ML-r2SCAN meta-GGA gives Hf₂Mg₃Ag₄Ir₄Au (Pmmm) a plasma energy of 4.29 eV. ML-r2SCAN meta-GGA gives crystalline CdRu on amorphous HfO2 with 2 O/nm² between them (remark: a learned potential made the glass) an unrelaxed Wad of 1.98 J/m2. ML-r2SCAN+rVV10 gives LiHgS₂ (R3̄m) a ΔHf of -0.50 eV atom⁻¹. ML-r2SCAN+rVV10 gives CdCN₂(011̄2) deposited on SrWO₄(001) (remark: this method failed a lab check) a work of separation of 0.61 J/m2. ML-r2SCAN meta-GGA predicts that titanium in molybdenum at 600 K has a grain boundary segregation free energy of -0.10 eV. ML-HSE06 with spin–orbit coupling gives GaAs0.0625Sb0.9375/AlP on InP(110) (remark: this method failed a lab check) a conduction-band offset (second layer minus the first layer) of -0.33 eV. ML-r2SCAN+rVV10 gives Pd₃Se₅S₂ (R32) (remark: without LO-TO splitting) a top zone-centre optical mode of 359 cm⁻¹. ML-r2SCAN+rVV10 predicts that melt-quenched amorphous silicon boron oxynitride (B/(Si+B) = 0.29, N/(N+O) = 0.73) (remark: a learned potential made the glass) has an elastic modulus of 187 GPa. ML-r2SCAN meta-GGA gives a-HfO₂ covered by ZnPb, with 4.5 interfacial O atoms per nm² (remark: a learned potential made the glass) an unrelaxed Wad of 2.43 J/m2. ML-r2SCAN+rVV10 predicts that CaSi₂C₆ (P6/mmm) has a B0 of 140 GPa. ML-r2SCAN, quasi-harmonic to first order gives CaCoGe₃ (Pm3̄n) a r2SCAN-calculated average linear thermal expansivity at T = 300 K of 14.8 ppm/°C. ML-r2SCAN with HSE06 band edges predicts that V_Ru in GaRuO₄ (Pnc2) (defect formation energy minimized over growth conditions) (remark: further charges may be stable) has a formation energy ΔEf with the Fermi level at the center of the bandgap of 5.83 eV.